compound; functional; remark; Young's modulus [GPa]
non-crystalline Ni₆₇Zr₃₃ (at.%); ML-r2SCAN meta-GGA; "a learned potential made the glass; the modulus is about 15% above a fully relaxed glass's"; 106
amorphous Zn44In32Al15Sn9 oxide; ML-r2SCAN+rVV10; a learned potential made the glass; 107
(Ga₂O₃)₀.₄₇(La₂O₃)₀.₂₇(Al₂O₃)₀.₂₆ glass; ML-r2SCAN+rVV10; a learned potential made the glass; 97
(SiO₂)₀.₇₆(ZnO)₀.₂₄ glass; ML-r2SCAN+rVV10; a learned potential made the glass; 61